crystal, theory, valence band offset (film relative to the substrate) [eV]
"orthorhombic RuP2(010)/rhombohedral AlF3(01-12), coincidence cell 2", ML-r2SCAN+rVV10 with HSE06 band edges, 5.80